These calculated values have been blurred a little, so none is exact.

System: B on Ge's site next to interstitial H in diamond-cubic Ge (Fd-3m); functional: approximate HSE; E_bind for neutral defects (isolated defects minus complex): about 1.44 eV.
With exchange and correlation described by approximate HSE, the E_bind for neutral defects (isolated defects minus complex) for a pair made of a F interstitial and a Mg atom occupying a Si lattice site in α-quartz silicon dioxide (P3_221, #154) (remark: Mg_Si–F_i(0) can rearrange into a lower defect; Mg_Si–F_i can rearrange into a lower defect; the host may rearrange around Mg_Si(0); F_i can rearrange into a lower defect) is about 1.30 eV.
For DyH2(110) on top of Gd2O3(110) (remark: this method failed a lab check: a barrier's change between two metals on one substrate; 4f levels left out), the Schottky barrier to the valence band at the approximate r2SCAN+rVV10 with HSE06 band edges level of theory is about 5.1 eV.
Modelling a pair made of a Sr atom occupying a Hf lattice site and a Si atom occupying a Hf lattice site in baddeleyite-type hafnia with approximate HSE, one finds that the metastable (2-/3-) charge transition level above the VBM is about 6.10 eV.
If approximate r²SCAN is used for Be in place of Al or Ga at the interface of Al0.25Ga0.75As on GaAs(001) (1.56×10¹⁴ per cm²), the resulting E(solute at interface) − E(solute in bulk Al0.25Ga0.75As) is about -0.05 eV.
Q: What is the approximate HSE06 + spin-orbit coupling ΔE_seg (bulk reference) for substitutional Se on Si site 3 (3 Ti and 3 Si neighbours) in plane 1 of the a-Ti0.50Si0.50/Si contact (wide sample 4)? A: about -1.79 eV.
Here the E_bind for Ga(Al)⁰ + Ga(Al)⁰ → (Ga(Al)-Ga(Al))⁰ (isolated defects minus complex) for Ga on Al's site next to Ga on Al's site in wurtzite AlN (P63mc) is given by approximate HSE as 0.17 eV.
The approximate HSE ΔE_m for 3D migration for In migration by the vacancy mechanism in C (Fd-3m, diamond-cubic, on C's site, paired with a vacancy of C, charge -2, unpaired electrons: 1) (remark: r2SCAN's barrier changed by -0.86 eV from the smaller supercell to the larger, so it may not be converged in the cell's size) is about 10.14 eV.
Result for a pair made of a Si atom occupying a Ga lattice site and a C atom occupying an O lattice site in β-gallium(III) oxide, approximate r²SCAN level, (+/0) charge transition level above the VBM: 1.82 eV.
Approximate r2SCAN+rVV10 | a film of Au(001) on TiO2-ended BaTiO3(001) (cubic perovskite structure) (remark: this method failed a lab check: a work of adhesion's change between two substrates) | ideal work of separation (W_sep) | 0.86 J/m²
According to approximate r²SCAN, the energy barrier for migration within the (0 0 1) plane for H interstitial migration in bulk 2H-molybdenum disulphide (P6_3/mmc, #194, 1+ charge state) equals about 0.0 eV.
Approximate HSE E_bind for neutral defects (isolated defects minus complex) for a pair made of a Mg atom occupying an In lattice site and a C atom occupying an O lattice site in cubic indium(III) oxide (remark: C_O–Mg_In(+3) has rearranged away from the named sites): 3.4 eV.
